Estimates from a network trained on simulations for possibly hypothetical materials (not simulated directly):

When LiF(001) with a Co(0001) overlayer is calculated with ML-r2SCAN+rVV10 with HSE06 band edges, the electron Schottky barrier is 6.43 eV.
We ran ML-r2SCAN+rVV10 with HSE06 band edges on SrF2(110) with a Cd(0001) overlayer and found that its electron Schottky barrier is 3.66 eV.
When Bi2O3(−101) with a Cr(110) overlayer is calculated with ML-r2SCAN+rVV10 with HSE06 band edges, the electron Schottky barrier is 1.06 eV.
We ran ML-r2SCAN+rVV10 with HSE06 band edges on α-cristobalite-type SiO2(111) with a CuPd(110) overlayer and found that its electron Schottky barrier is 5.00 eV.